ML estimates for possibly hypothetical materials

The point defect Al_Ge in Cd2GeSiAs4 (No. 82) was studied in ML-HSE (remark: further charges may be stable), where its transition level above valence band (0/-1) equals 0.01 eV.